{"compound": "Ca2AgAl8", "space_group": "P4/mmm, No. 123", "method": "ML-r2SCAN", "imaginary part of the interband dielectric function at 0.75 eV": 40.4}